Rough figures, taken from calculations and perturbed at random

We ran approximate HSE06 on a complex of P at a site normally held by Si and Ga at a site normally held by Si at nearest-neighbour separation in α-quartz SiO2 and found that its binding energy associated with Ga_Si(-1) + P_Si(+1) → Ga_Si–P_Si(0) is 1.21 eV.
When F at a site normally held by O in the first coordination shell of one La atom in place of a host Hf atom in polar orthorhombic HfO2 is calculated with approximate HSE06, the complex binding energy for total charge 0 is 0.34 eV.
We ran approximate HSE06 on the silicon vacancy in 4H-SiC (remark: v_Si can rearrange into a lower defect) and found that its ε(0/-1) − E_V is 1.28 eV.
We ran approximate HSE06 on the 1NN complex of the V_B defect with substitutional O on the N site in BN (space group F-43m) and found that its depth of the -1/-2 level below the CBM is 3.08 eV.
When the Cl interstitial in charge state -1 in ZrO2 (space group P21/c) (monoclinic) is calculated with approximate HSE06 (remark: The r2SCAN search in 240 sites also met a path whose top is at only about 1.1 eV), the activation energy for migration (within the (1 0 0) plane) is 1.92 eV.